Machine-learning estimates, not calculations

1. corundum (Al2O3), complex formed by O-site P and O-site Cl: ML-estimated HSE pair binding energy for Cl_O^{-} + P_O^{-} -> (Cl_O–P_O)^{2-} (positive = bound) 0.52 eV
2. monoclinic Ga2O3, complex formed by a native Ga interstitial and Ga-site Re: ML-predicted HSE pair binding energy for Fermi level in the middle of the gap (positive = bound) -1.14 eV